Machine-learning estimates, not calculations

1. SiC in P63mc, +1 state of Cu substituting C and migrating via a C vacancy, 4H: ML-estimated HSE06 energy barrier for diffusion (excluding formation) 4.14 eV
2. alpha-quartz GeO2, complex of a F_O substitution and Li at a Ge site: ML-predicted HSE06 E_B (neutral) 5.52 eV
3. polar orthorhombic HfO2, Na_Hf-Ni_i complex: ML-HSE06 binding energy (positive if they attract) (Fermi level at mid-gap) 1.44 eV
4. zinc-blende AlAs, complex of P occupying one As site and the P_Al substitutional defect at nearest-neighbour separation: ML-estimated HSE06 binding energy for E_F pinned at mid-gap 0.31 eV
5. rutile SnO2, complex of substitutional Sc on the Sn sublattice and a vacant Sn site: ML-estimated HSE06 (remark: shallow levels aren't counted) 0/-1 thermodynamic level (from VBM) 1.51 eV
6. monoclinic ZrO2 in P21/c, Ta on Zr's site next to interstitial vanadium (V, which isn't a vacancy): ML-estimated HSE06 E_bind (Ta_Zr⁰ + vanadium_i⁰ -> (Ta_Zr–vanadium_i)⁰, positive = bound) 0.54 eV
7. CaF2 in Fm-3m, S on interstitial sites carrying total charge -2, fluorite-type: estimated r2SCAN diffusion barrier 1.59 eV
8. zinc-blende BAs, extra Cl atom between lattice sites paired with Si on the As sublattice at nearest-neighbour distance: ML-predicted HSE06 fixed-charge binding energy (q = -2) -0.2 eV
9. zinc-blende GaAs, Re_Ga-Fe_i complex: ML-estimated HSE06 (remark: shallow levels aren't counted) +2/+1 level relative to the VBM 0.31 eV
10. CuAu-type InGaAs2, B atom occupying a Ga site paired with a Ga_In substitution, an ordered alloy: estimated HSE06 complex binding energy for total charge 0 -0.04 eV
11. α-Al2O3 in R-3c, nearest-neighbor pair of interstitial Fe and a Si_Al substitution: estimated HSE06 binding energy (positive if they attract) (Si_Al(-1) + Fe_i(0) → Si_Al–Fe_i(-1)) 1.44 eV
12. diamond, 1NN complex of the Si_C substitutional defect with the Zn_C substitutional defect: ML-estimated HSE06 reaction energy gain for Si_C(0) + Zn_C(+1) → Si_C–Zn_C(+1) 1.15 eV
13. α-quartz SiO2, Ge_Si-C_i pair: estimated HSE06 binding energy of the +2 complex 0.41 eV
14. fluorite CeO2, interstitial Ni atom and one C atom in an interstitial position side by side: ML-estimated HSE06 (remark: shallow levels aren't counted) +2/0 charge-state transition energy above the VBM 2.49 eV
15. zinc-blende BN, interstitial F atom with the S-on-N substitution as its nearest neighbour: ML-estimated HSE06 (remark: shallow levels aren't counted) thermodynamic +1/0 level above the valence band 0.54 eV
16. wurtzite GaN, Fe on Ga's site next to interstitial Cl: ML-HSE06 (remark: shallow levels aren't counted) position of the 0/-1 level above the VBM 2.78 eV
17. HfZrO4 in Pc, Ga_Zr-Mn_i pair, an ordered alloy: ML-predicted HSE06 (remark: shallow levels aren't counted) transition level below conduction band (0/-1) 1.67 eV
18. Si in Fd-3m, Ca_Si-V_Si pair in charge state +2, diamond-cubic: ML-r2SCAN migration barrier 1.98 eV
19. tetragonal SrTiO3, nearest-neighbour configuration of a single Cl interstitial and an empty O lattice site: estimated HSE06 binding energy evaluated at mid-gap 0.46 eV
20. diamond-cubic Ge, Li at an interstitial site next to substitutional Sb on the Ge site: estimated HSE06 complex binding energy for total charge 0 -0.08 eV
21. ZrN, As_Zr bound to a nearest-neighbour Zr vacancy, rock-salt: surrogate r2SCAN migration enthalpy 3.04 eV
22. Y2O3 in Ia-3, Ti on the Y site paired with a Y vacancy, q = -4, bixbyite: surrogate r2SCAN hopping barrier for long-range diffusion 2.45 eV
23. Sc2O3 in Ia-3, mobile interstitial Cl [+3], bixbyite: estimated HSE06 migration barrier 1.99 eV
24. 2H-AlN, C_N-Fe_i pair: ML-estimated HSE06 (remark: shallow levels aren't counted) distance of the 0/-1 level below the conduction band 1.25 eV
25. wurtzite BeO, substitutional Sc on the Be site with Zr at a site normally held by Be as its nearest neighbour: estimated HSE06 pair binding energy (Sc_Be(-1) + Zr_Be(-1) → Sc_Be–Zr_Be(-2)) 2.13 eV
26. MgO, diffusing Re interstitials with charge +3, rock-salt: surrogate r2SCAN migration enthalpy 1.92 eV
27. 2H-WSe2 in P63/mmc, first-neighbour pair formed by the Co_i defect and a single Mo atom replacing W: surrogate HSE06 (remark: shallow levels aren't counted) +1/0 level below the conduction band minimum 0.11 eV
28. sinoite (Si2N2O), substitutional In on the Si site and the B_Si substitutional defect on neighbouring sites: ML-predicted HSE06 complex binding energy, B_Si(0) + In_Si(-1) → B_Si–In_Si(-1) 0.66 eV
29. InGaZnO4 in P2/m, nearest-neighbour configuration of the Ge-on-Zn substitution and the Ge_In substitutional defect, an ordered alloy: estimated HSE06 binding energy for all-neutral constituents -0.56 eV
30. ZnTe, vacancy-assisted Ti on Zn sites (with V_Zn) in charge state -3, zinc-blende: ML-HSE06 activation energy for migration 1.55 eV
31. β-Si3N4, nearest-neighbor pair of a Fe interstitial and a missing Si atom: ML-HSE06 (remark: shallow levels aren't counted) -1/-2 charge-state transition energy above the VBM 2.45 eV
32. anatase TiO2, -1 state of P_O with a neighbouring V_O: surrogate r2SCAN migration enthalpy 2.77 eV